formula, method, valence offset (film less substrate) [eV]
Pna21 ZnGeN2(010) on Pna21 CdP2(100), ML-r²SCAN+rVV10 with HSE06 band edges, -1.0